Machine-learning estimates, not calculations

cubic Mo<sub>3</sub>Si(100)/cubic NbC(100) stack by estimated r²SCAN+rVV10 -> work of separation W<sub>sep</sub> 2.78 J/m2
Fd-3m SrPd2(100) on Fm-3m Rh2P(100) by estimated r²SCAN+rVV10 -> work of separation W<sub>sep</sub> 2.94 J/m2
P21/m MoTe2(001) on P42/nmc HfO2(100) by estimated r²SCAN+rVV10 (remark: this method failed a lab check: work of separation) -> work of separation W<sub>sep</sub> 0.44 J/m2
hexagonal TaB<sub>2</sub>(10-11)/hexagonal Ta<sub>2</sub>AlC(0001) stack by estimated r²SCAN+rVV10 -> work of separation W<sub>sep</sub> 4.89 J/m2
tetragonal BaAu<sub>2</sub>O<sub>4</sub>(112)/monoclinic HfSe<sub>3</sub>(001) stack by estimated r²SCAN+rVV10 -> work of separation W<sub>sep</sub> 1.18 J/m2
cubic ScPd<sub>3</sub>(100)/hexagonal PtSb(10-10) stack by estimated r²SCAN+rVV10 -> work of separation W<sub>sep</sub> 2.4 J/m2
cubic Mo<sub>3</sub>Ge(100)/rhombohedral Al<sub>2</sub>O<sub>3</sub>(01-12) stack by estimated r²SCAN+rVV10 (remark: this method failed a lab check: work of separation) -> work of separation W<sub>sep</sub> 1.79 J/m2
β′-NbRu(101)/bcc K(110) stack by estimated r²SCAN+rVV10 -> work of separation W<sub>sep</sub> 1.15 J/m2
Pm-3m Ba3SnO(110) on P-6m2 WC(11-20) by estimated r²SCAN+rVV10 -> work of separation W<sub>sep</sub> 1.3 J/m2
tetragonal Sn(110)/orthorhombic Li<sub>2</sub>PdO<sub>2</sub>(001) stack by estimated r²SCAN+rVV10 (remark: this method failed a lab check: work of separation) -> work of separation W<sub>sep</sub> 0.41 J/m2
rhombohedral Ti<sub>2</sub>O<sub>3</sub>(0001)/orthorhombic PdSi(101) stack by estimated r²SCAN+rVV10 -> work of separation W<sub>sep</sub> 1.96 J/m2
hexagonal LaCu<sub>2</sub>(0001)/cubic LuS(100) stack by estimated r²SCAN+rVV10 -> work of separation W<sub>sep</sub> 1.81 J/m2
bcc Li(110)/cubic Fe<sub>4</sub>N(111) stack by estimated r²SCAN+rVV10 -> work of separation W<sub>sep</sub> 2.34 J/m2
interface between TiAl(101) and KBr(110) (rock salt structure) by estimated r²SCAN+rVV10 (remark: this method failed a lab check: a work of adhesion's change between two substrates) -> work of separation W<sub>sep</sub> 0.43 J/m2
bcc Mo(110)/tetragonal BaCu<sub>2</sub>O<sub>2</sub>(001) stack by estimated r²SCAN+rVV10 (remark: this method failed a lab check: work of separation) -> work of separation W<sub>sep</sub> 1.86 J/m2
P4132 Ta3Al2C(110) on P4/nmm Ta2Se(001) by estimated r²SCAN+rVV10 -> work of separation W<sub>sep</sub> 1.18 J/m2
P-6m2 MoP(0001) on Fm-3m TiN(100) by estimated r²SCAN+rVV10 -> work of separation W<sub>sep</sub> 3.17 J/m2
α-GaGeTe(0001)/cubic CdS(111)A stack by estimated r²SCAN+rVV10 -> work of separation W<sub>sep</sub> 0.31 J/m2
rhombohedral KPrO<sub>2</sub>(0001)/tetragonal Ag<sub>2</sub>BaGeS<sub>4</sub>(110) stack by estimated r²SCAN+rVV10 -> work of separation W<sub>sep</sub> 0.69 J/m2
Fm-3m Ag(100) on P-6m2 WN(0001) by estimated r²SCAN+rVV10 -> work of separation W<sub>sep</sub> 3.27 J/m2
R-3m GeSb2Te4(0001) on Fddd Sc2S3(001) by estimated r²SCAN+rVV10 -> work of separation W<sub>sep</sub> 0.39 J/m2
rhombohedral B(01-12)/cubic NaF(100) stack by estimated r²SCAN+rVV10 -> work of separation W<sub>sep</sub> 0.53 J/m2
hexagonal Ru₇B₃(0001) grown on rhombohedral barium hexafluorostannate (112̄0) by estimated r²SCAN+rVV10 (remark: this method failed a lab check: work of separation) -> work of separation W<sub>sep</sub> 0.7 J/m2
orthorhombic Ag<sub>5</sub>SbS<sub>4</sub>(010)/tetragonal Tb<sub>2</sub>O<sub>2</sub>Te(103) stack by estimated r²SCAN+rVV10 -> work of separation W<sub>sep</sub> 0.62 J/m2
interface between Ba(110) and ZrN(001) (rock salt structure) by estimated r²SCAN+rVV10 (remark: this method has passed no lab check, and failed one on pairs that react) -> work of separation W<sub>sep</sub> 0.98 J/m2
interface between Pt(111) and C(111) (diamond structure) by estimated r²SCAN+rVV10 (remark: this method failed its lab check) -> work of separation W<sub>sep</sub> 2.05 J/m2
tetragonal Mo<sub>2</sub>B(211)/hexagonal WSe<sub>2</sub>(0001) stack by estimated r²SCAN+rVV10 (remark: this method failed a lab check: work of separation) -> work of separation W<sub>sep</sub> 0.91 J/m2
Heusler Co<sub>2</sub>MnSn(110)/PbFCl-type BaHCl(001) stack by estimated r²SCAN+rVV10 (remark: this method failed a lab check: work of separation) -> work of separation W<sub>sep</sub> 0.46 J/m2
orthorhombic NiGe(101)/tetragonal CuAu(001) stack by estimated r²SCAN+rVV10 -> work of separation W<sub>sep</sub> 3.09 J/m2
cubic ZrN(100)/orthorhombic K<sub>2</sub>S<sub>3</sub>(010) stack by estimated r²SCAN+rVV10 (remark: this method failed a lab check: work of separation) -> work of separation W<sub>sep</sub> 1.68 J/m2
Fm-3m Ca(100) on Fm-3m Ag(100) by estimated r²SCAN+rVV10 -> work of separation W<sub>sep</sub> 1.68 J/m2
hexagonal Zr<sub>5</sub>Si<sub>3</sub>(10-10)/cubic ZrRh<sub>3</sub>(100) stack by estimated r²SCAN+rVV10 -> work of separation W<sub>sep</sub> 5.4 J/m2